Rough figures, taken from calculations and perturbed at random

{"formula": "monoclinic ZrO2", "sg": "P21/c", "case": "fluorine substituting for oxygen paired with an oxygen vacancy", "xc": "approximate HSE06", "remark": "at or just beyond a band edge in HSE06", "-1/-2 ionization level above the VBM [eV]": 5.11}
{"formula": "4H-SiC", "case": "Sc on Si's site next to Ti on Si's site", "xc": "approximate HSE06", "0/-1 level, VBM-referenced [eV]": 0.71}
{"formula": "monoclinic HfO2", "case": "nearest-neighbour configuration of Ta occupying one Hf site and the Ba_Hf substitutional defect", "xc": "approximate HSE06", "remark": "the host may rearrange around Ba_Hf–Ta_Hf(+2); a lower state of Ba_Hf–Ta_Hf(+2) may be missing; the host may rearrange around Ba_Hf–Ta_Hf(+1)", "transition level above valence band (+2/+1) [eV]": 0.33}